These calculated values have been blurred a little, so none is exact

With approximate HSE06, we obtain for a nearest-neighbor pair of a Mg atom occupying a Ga site and C substituting for N in wurtzite GaN (remark: the host may rearrange around C_N(+3)) a binding energy (positive if they attract) (C_N(+3) + Mg_Ga(-1) → C_N–Mg_Ga(+2)) of 2.65 eV.
With approximate HSE06, we obtain for C on the O sublattice as a nearest neighbour of a vacancy on the O sublattice in α-Al2O3 (remark: the host may rearrange around C_O–v_O(-3); a lower state of C_O–v_O(-3) may be missing) a pair binding energy (C_O(-2) + v_O(-1) → C_O–v_O(-3)) of 0.27 eV.
Calculations on Si occupying one Hf site directly beside the W_Hf substitutional defect in monoclinic HfO2 with approximate HSE06 yield a neutral-state association energy of 0.17 eV.
Calculations on H at an interstitial site next to Zr on the La sublattice in hexagonal La2O3 [P-3m1] with approximate HSE06 yield a stabilization energy of the pair in Zr_La(-1) + H_i(-1) → Zr_La–H_i(-2) of 0.59 eV.
With approximate HSE06, we obtain for the Li_Mg-V_O pair in MgO [Fm-3m] a E_B (neutral) of 4.11 eV.
With approximate HSE06, we obtain for Y on Al's site next to a vacancy of N in 2H-AlN a binding energy (positive if they attract) (Y_Al(0) + v_N(-2) → Y_Al–v_N(-2)) of 1.99 eV.
Calculations on the Na-on-Zn substitution paired with Al on the Zn sublattice at nearest-neighbour distance in sphalerite (ZnS) with approximate HSE06 yield a neutral complex dissociation energy of 4 eV.
Calculations on a Cl atom occupying an O site next to Ge at a Ga site in beta-Ga2O3 [C2/m] with approximate HSE06 yield a binding energy with pair and constituents neutral of 0.26 eV.